Learned estimates of DFT results

Calculations on the (010) Cs3SrH5 surface in Immm with ML-r²SCAN+rVV10 yield a γ_surf of 0.24 J/m². Calculations on BaZnGa in Imm2 with ML-DFT-r2SCAN yield an incompressibility of 32.6 GPa. With ML-r²SCAN+rVV10, we obtain for LiAsN in C2/m a free-carrier plasma frequency of 2.76 eV. With ML-r²SCAN and r²SCAN+rVV10, we obtain for GaSiO3 in P-31m a total (electronic + ionic) dielectric constant of 7.8.